# Estimates from a network trained on simulations for possibly hypothetical materials (not calculations)

With ML-r²SCAN+rVV10, we obtain for hexagonal indium nitride (11-20) covered by trigonal hafnium disulfide (0001) a minimum interfacial distance of 2.69 Å.